Machine-learning estimates, not calculations

ML-r²SCAN+rVV10 predicts that iron palladium (101) (P4/mmm) on top of zirconium monotelluride (10-10) (P-6m2) has a separation work of 1.38 J/m².

ML-r²SCAN+rVV10 predicts that I4/mmm HfH2(112) on Fm-3m ErAs(100) has a separation work of 1.57 J/m².

ML-r²SCAN+rVV10 gives iron rhodium (110) (Pm-3m) on top of LaNi2(110) (Fd-3m) a separation work of 3.32 J/m².

ML-r²SCAN+rVV10 gives lead chlorofluoride (001) (P4/nmm) on top of barium zirconate (100) (Pm-3m) a separation work of 0.79 J/m².

ML-r²SCAN+rVV10 gives CoGa3(001) (P42/mnm) on top of magnesium oxide (100) (Fm-3m) (remark: this method failed a lab check: work of separation) a separation work of 0.72 J/m².

ML-r²SCAN+rVV10 predicts that Si3Ge(112) (P-4m2) [diamond structure (110)] on top of calcium metaniobate (100) (Pbcn) has a separation work of 0.42 J/m².

ML-r²SCAN+rVV10 gives P63/mmc Hf(10-10) on Fm-3m Ar(110) (remark: this method failed a lab check: work of separation) a separation work of 0.18 J/m².

ML-r²SCAN+rVV10 predicts that potassium(111) (Im-3m) on top of BaMg2Sb2(0001) (P-3m1) (remark: this method failed a lab check: work of separation) has a separation work of 0.46 J/m².

ML-r²SCAN+rVV10 predicts that niobium diboride (10-11) (P6/mmm) on top of LaRh2(110) (Fd-3m) has a separation work of 3.48 J/m².

ML-r²SCAN+rVV10 gives aluminum phosphide (110) (F-43m) on top of potassium chloride (110) (Fm-3m) a separation work of 0.36 J/m².

ML-r²SCAN+rVV10 gives niobium diantimonide (001) (C2/m) on top of pentatungsten trisilicide (100) (I4/mcm) a separation work of 2.41 J/m².

ML-r²SCAN+rVV10 gives potassium sulfate (001) (Pnma) on top of cesium lead chloride (100) (Pm-3m) a separation work of 0.35 J/m².